formula  space group  system  theory  remark  result
NiTi₂O₅  Cmcm, orthorhombic  -  ML-r2SCAN+U  -  hole mass 2.80 m_e
MgBeSn₂As₄  I-4, tetragonal  -  ML-GW (G0W0 from r2SCAN)  -  estimated band gap 1.39 eV
Mg₇VNiO₉  I4/m, tetragonal  -  ML-r2SCAN+U  -  bulk modulus 175 GPa
SiAlBZrOxNy glass (Si:Al:B:Zr = 50:33:9:8, O:N = 61:39)  -  -  ML-r2SCAN with HSE06's shift  a learned potential made the glass; this method failed a lab check  estimated Tauc gap 4.16 eV
RbLiAl₂Cl₈  R-3, rhombohedral  -  ML-r2SCAN+rVV10  -  energy of formation -2.03 eV/atom
a-SiO₂/a-HfO₂ (oxide layer: 75% Ca + 25% Pr)  -  -  ML-r2SCAN  a learned potential made the glass; this method failed a lab check; the HfO2 is largely crystalline  threshold shift -0.824 V
CaSrZn₂O₂Se₂  P3m1, trigonal  hydrogen interstitial (Hᵢ), under the most favorable growth conditions for the defect  ML-r2SCAN with HSE06 band edges  further charges may be stable  formation energy with Fermi level in mid gap 0.96 eV
Ac₄Ge₇C₃F₃₆  P-3m1, trigonal  -  ML-HSE06  -  electronic permittivity 2.12
SCeO4  Cmmm  -  ML-r2SCAN+U  -  estimated band gap 0.59 eV
K2HfTe3  P-43m  carriers: electrons  ML-HSE06 with spin-orbit coupling where it matters, over all directions  -  mean electron mass 0.93 m_e
YTeS  Pnma, orthorhombic  (1 0 0) face  ML-r2SCAN+rVV10  -  work function 5.20 eV
Nb₃Os–AlGaSb₂(001) interface  -  -  ML-r2SCAN with HSE06 band edges  this method failed a lab check  electron barrier 0.53 eV
Mg2ZnO3  P1  -  ML-r2SCAN  without LO-TO splitting  top optical phonon 596 cm-1
Ta₀.₆₄Ga₀.₂₇Hf₀.₀₉O₂.₁₈₅ glass  -  -  ML-r2SCAN+rVV10  a learned potential made the glass  Young's modulus 94 GPa
Si–B–C–H glass (21 at.% Si, 7 at.% B, 60 at.% C and 12 at.% H, density 2.181 g/cm³)  -  -  ML-r2SCAN+rVV10  a learned potential made the glass  formation energy 0.38 eV/atom
B₃₂C₅₇La₁₁ glass (density 2.527 g/cm³)  -  -  ML-r2SCAN+rVV10  a learned potential made the glass  Young's modulus 242 GPa